Estimated by a model fitted to DFT

estimated HSE06 gives one Pt atom in place of a host Si atom and the C vacancy side by side in 4H-SiC (P63mc) (remark: shallow levels aren't counted) a position of the +2/+1 level above the VBM of 0.38 eV.

estimated HSE06 predicts that a complex of an extra Hf atom between lattice sites and the Be interstitial at nearest-neighbour separation in monoclinic HfO2 (remark: shallow levels aren't counted) has a +6/+4 ionization level above the VBM of 3.06 eV.